Approximate values: calculated results with some random noise added.

Density functional theory with approximate DFT-HSE06 puts the complex binding energy for neutral defects (> 0 is attractive) for a tin substitutional on indium paired with interstitial oxygen in indium gallium zinc oxide (P2/m, No. 10, ordered alloy structure) at about 0.23 eV.
We consider a nitrogen substitutional on oxygen paired with a sulfur substitutional on oxygen in α-quartz silicon dioxide, for which the approximate DFT-HSE06 complex binding energy for neutral defects (> 0 is attractive) is 0.28 eV.
The entry for a niobium substitutional on hafnium paired with a scandium substitutional on hafnium in monoclinic hafnium dioxide records the approximate DFT-HSE06 complex binding energy for neutral defects (> 0 is attractive) as about 3.47 eV.
The approximate DFT-HSE06 prediction for the complex binding energy for neutral defects (> 0 is attractive) of an yttrium substitutional on tin paired with a missing oxygen atom in alpha-stannous oxide (remark: Y_Sn–v_O(+1) has rearranged away from the named sites) is 0.07 eV.
Entry for a platinum substitutional paired with a tin substitutional in elemental silicon: approximate DFT-HSE06 complex binding energy for neutral defects (> 0 is attractive) = -0.4 eV.
The approximate DFT-HSE06 prediction for the complex binding energy for neutral defects (> 0 is attractive) of a chlorine substitutional on oxygen paired with a sulfur substitutional on oxygen in zinc(II) oxide is -0.1 eV.
Turning to Hf on Al's site next to Mg on Al's site in α-Al2O3 (R-3c), the approximate DFT-HSE06 complex binding energy for neutral defects (> 0 is attractive) amounts to about 6.48 eV.
The approximate DFT-HSE06 number for the complex binding energy for neutral defects (> 0 is attractive) of interstitial oxygen paired with interstitial oxygen in A-type lanthanum(III) oxide is about -0.51 eV.
The value we adopt for the approximate DFT-HSE06 complex binding energy for neutral defects (> 0 is attractive) of an aluminum substitutional on gallium paired with a fluorine substitutional on oxygen in indium gallium zinc oxide (P2/m, No. 10, ordered alloy structure) is -0.20 eV.
Going by approximate DFT-HSE06, the complex binding energy for neutral defects (> 0 is attractive) for a sulfur substitutional on oxygen paired with a missing oxygen atom in beta-gallia (C2/m, No. 12) should be about -0.21 eV.
The predicted complex binding energy for neutral defects (> 0 is attractive) for an iron substitutional on gallium paired with a hafnium substitutional on gallium in β-gallia, using approximate DFT-HSE06, is about 0.77 eV.
For an arsenic substitutional paired with a gallium substitutional in germanium, the complex binding energy for neutral defects (> 0 is attractive) at the approximate DFT-HSE06 level of theory is about 1.0 eV.
Question: For an indium substitutional on cadmium paired with a sodium substitutional on cadmium in cadmium(II) telluride, what is the complex binding energy for neutral defects (> 0 is attractive) in approximate DFT-HSE06? Answer: 1.58 eV.
Checked the approximate DFT-HSE06 complex binding energy for neutral defects (> 0 is attractive) for Hf on Al's site next to Zr on Al's site in α-Al2O3 (R-3c) and got 2.09 eV.
